A fitted model's guesses (not first-principles results).

* TiO2 [P21/c, no. 14], nitrogen substituting for oxygen (NO), under the most favorable growth conditions for the defect: ML-r2SCAN with HSE06 band edges (remark: further charges may be stable) formation energy in the +2 charge state with the Fermi level at the valence band maximum -0.13 eV
* ordered Cd0.5Zn0.5Se [P-4m2, no. 115], selenium-on-zinc antisite defect (SeZn), under the most favorable growth conditions for the defect: ML-r2SCAN+rVV10 with HSE06 band edges (remark: further charges may be stable) formation energy in the +2 charge state with the Fermi level at the valence band maximum 1.02 eV
* InGaSbS [I212121, no. 24], sulfur vacancy defect (VS), under the most favorable growth conditions for the defect: ML-r2SCAN with HSE06 band edges (remark: further charges may be stable) formation energy in the +2 charge state with the Fermi level at the valence band maximum 0.92 eV
* HgCd2Se3 [Cmc21, no. 36], selenium interstitial (Se_i), under the most favorable growth conditions for the defect: ML-r2SCAN+rVV10 with HSE06 band edges (remark: further charges may be stable) formation energy in the +2 charge state with the Fermi level at the valence band maximum 0.90 eV
* CuGa3P2S2 [Pm, no. 6], sulfur interstitial (S_i), under the most favorable growth conditions for the defect: ML-r2SCAN+rVV10 with HSE06 band edges (remark: further charges may be stable) formation energy in the +2 charge state with the Fermi level at the valence band maximum 2.87 eV
* SrCa2O3 [P-3m1], N on O's site, in the growth that favours it most: ML-r2SCAN with HSE06 band edges (remark: further charges may be stable) formation energy in the +2 charge state with the Fermi level at the valence band maximum -0.46 eV
* SnS2 [P21/c], S vacancy, in the growth that favours it most: ML-r2SCAN+rVV10 with HSE06 band edges (remark: further charges may be stable) formation energy in the +2 charge state with the Fermi level at the valence band maximum -0.85 eV
* As2Se2O [C2/m, no. 12], oxygen-on-selenium antisite defect (OSe), under the most favorable growth conditions for the defect: ML-r2SCAN+rVV10 with HSE06 band edges (remark: further charges may be stable) formation energy in the +2 charge state with the Fermi level at the valence band maximum 1.06 eV
* SrSe [Fm-3m, no. 225], nitrogen substituting for selenium (NSe), under the most favorable growth conditions for the defect: ML-r2SCAN+rVV10 with HSE06 band edges (remark: further charges may be stable) formation energy in the +2 charge state with the Fermi level at the valence band maximum 0.94 eV
* Ba2OSe [P4/nmm, no. 129], selenium interstitial (Se_i), under the most favorable growth conditions for the defect: ML-r2SCAN+rVV10 with HSE06 band edges (remark: further charges may be stable) formation energy in the +2 charge state with the Fermi level at the valence band maximum 1.23 eV
* Sr3(AsO4)2 [P-3m1, no. 164], oxygen interstitial (O_i), under the most favorable growth conditions for the defect: ML-r2SCAN with HSE06 band edges (remark: further charges may be stable) formation energy in the +2 charge state with the Fermi level at the valence band maximum 0.64 eV
* Mg11Cd8Hg11Te12S18 [P21/c, no. 14], tellurium-on-mercury antisite defect (TeHg), under the most favorable growth conditions for the defect: ML-r2SCAN+rVV10 with HSE06 band edges (remark: further charges may be stable) formation energy in the +2 charge state with the Fermi level at the valence band maximum 0.56 eV
* rhombohedral SmOF, tellurium substituting for fluorine (TeF), under the most favorable growth conditions for the defect: ML-r2SCAN with HSE06 band edges (remark: further charges may be stable) formation energy in the +2 charge state with the Fermi level at the valence band maximum -0.57 eV
* BaTe2O6 [Cmcm, no. 63], nitrogen substituting for oxygen (NO), under the most favorable growth conditions for the defect: ML-r2SCAN with HSE06 band edges (remark: further charges may be stable) formation energy in the +2 charge state with the Fermi level at the valence band maximum 2.33 eV
* K5Li14V3Pb6O29 [Immm, no. 71], cobalt substituting for lead (Co_Pb), under the most favorable growth conditions for the defect: ML-r2SCAN with HSE06 band edges (remark: further charges may be stable) formation energy in the +2 charge state with the Fermi level at the valence band maximum -0.38 eV
* BaZnSe2 [Pnma, no. 62], zinc vacancy defect (VZn), under the most favorable growth conditions for the defect: ML-r2SCAN+rVV10 with HSE06 band edges (remark: further charges may be stable) formation energy in the +2 charge state with the Fermi level at the valence band maximum 0.67 eV
* ordered Mg0.5Zn0.5Se [P-4m2, no. 115], nickel substituting for magnesium (NiMg), under the most favorable growth conditions for the defect: ML-r2SCAN+rVV10 with HSE06 band edges (remark: further charges may be stable) formation energy in the +2 charge state with the Fermi level at the valence band maximum 0.75 eV
* Lu3GaAs4 [P-43m, no. 215], arsenic interstitial (As_i), under the most favorable growth conditions for the defect: ML-r2SCAN+rVV10 with HSE06 band edges (remark: further charges may be stable) formation energy in the +2 charge state with the Fermi level at the valence band maximum 1.98 eV
* BiGaTe [Pnma, no. 62], bismuth interstitial (Bi_i), under the most favorable growth conditions for the defect: ML-r2SCAN with HSE06 band edges (remark: further charges may be stable) formation energy in the +2 charge state with the Fermi level at the valence band maximum 1.63 eV
* Cd3Ga2SiAg4Te7O3 [P-1, no. 2], cadmium vacancy defect (VCd), under the most favorable growth conditions for the defect: ML-r2SCAN+rVV10 with HSE06 band edges (remark: further charges may be stable) formation energy in the +2 charge state with the Fermi level at the valence band maximum 1.82 eV
* NaTmO2 [C2/c], Tm on Na's site, in the growth that favours it most: ML-r2SCAN with HSE06 band edges (remark: further charges may be stable) formation energy in the +2 charge state with the Fermi level at the valence band maximum -6.84 eV
* ordered Al0.125In0.875B3As4 [R-3c, no. 167], arsenic interstitial (As_i), under the most favorable growth conditions for the defect: ML-r2SCAN with HSE06 band edges (remark: further charges may be stable) formation energy in the +2 charge state with the Fermi level at the valence band maximum 3.75 eV
* Ca6Sb2AsN [P21/c, no. 14], antimony-on-nitrogen antisite defect (SbN), under the most favorable growth conditions for the defect: ML-r2SCAN+rVV10 with HSE06 band edges (remark: further charges may be stable) formation energy in the +2 charge state with the Fermi level at the valence band maximum 2.23 eV
* Al4C3 [R-3m, no. 166], boron substituting for carbon (BC), under the most favorable growth conditions for the defect: ML-r2SCAN with HSE06 band edges (remark: further charges may be stable) formation energy in the +2 charge state with the Fermi level at the valence band maximum 1.20 eV
* Sr2CaO3 [Fddd], interstitial Sr, in the growth that favours it most: ML-r2SCAN with HSE06 band edges (remark: further charges may be stable) formation energy in the +2 charge state with the Fermi level at the valence band maximum -1.07 eV
* Bi4SnTe7 [P-3m1, no. 164], tellurium vacancy defect (VTe), under the most favorable growth conditions for the defect: ML-r2SCAN with HSE06 band edges (remark: further charges may be stable) formation energy in the +2 charge state with the Fermi level at the valence band maximum 0.67 eV
* Cd3BeS4 [P-43m], S on Be's site, in the growth that favours it most: ML-r2SCAN with HSE06 band edges (remark: further charges may be stable) formation energy in the +2 charge state with the Fermi level at the valence band maximum 0.64 eV
* Sr3In2P4 [C2/c, no. 15], strontium vacancy defect (VSr), under the most favorable growth conditions for the defect: ML-r2SCAN+rVV10 with HSE06 band edges (remark: further charges may be stable) formation energy in the +2 charge state with the Fermi level at the valence band maximum 2.11 eV
* BiBa3S4 [Cc, no. 9], vanadium substituting for bismuth, under the most favorable growth conditions for the defect: ML-r2SCAN+rVV10 with HSE06 band edges (remark: further charges may be stable) formation energy in the +2 charge state with the Fermi level at the valence band maximum -0.08 eV
* SrCa4P8 [C2/m, no. 12], nitrogen substituting for phosphorus (NP), under the most favorable growth conditions for the defect: ML-r2SCAN with HSE06 band edges (remark: further charges may be stable) formation energy in the +2 charge state with the Fermi level at the valence band maximum 1.85 eV
* BeO [F-43m], N on O's site, in the growth that favours it most: ML-r2SCAN with HSE06 band edges (remark: further charges may be stable) formation energy in the +2 charge state with the Fermi level at the valence band maximum 0.51 eV